A fitted model's guesses for materials that may not exist (not first-principles results).

We ran ML-r²SCAN on NiCo2MnTe6 (R3, rhombohedral) and found that its cohesive energy per atom is 3.26 eV atom⁻¹.
We ran ML-r²SCAN+rVV10 on melt-quenched amorphous (Ga2O3)0.272(SnO2)0.437(WO3)0.238(In2O3)0.053 (remark: a learned potential made the glass) and found that its average distance between bonded atoms is 1.968 Å.
We ran ML-r²SCAN+rVV10 and r²SCAN on Mo3W3Se4S8 (P-1) and found that its ωLO,max is 450 cm^-1.
We ran ML-r²SCAN+SOC on Rb3Sc2AgO6 (C2/m, monoclinic) and found that its SOC-corrected r2SCAN band gap is 1.22 eV.
When PbBi2ZnO6 (R3, rhombohedral) is calculated with ML-r²SCAN shifted to the HSE06 gap, the Abbe number is 12.7.
We ran ML-r²SCAN on MnPtCd (Imm2, orthorhombic) and found that its wavelength of the reflectance dip is 495 nm.
We ran ML-r²SCAN+rVV10 and r²SCAN on Ba12Al2Sb3P3O5 (I-4) and found that its total integrated IR intensity is 11681 km/mol.
When YTiN2 (P4/n, tetragonal) is calculated with ML-r²SCAN, the interband contribution to ε2 at 0.75 eV is 15.0.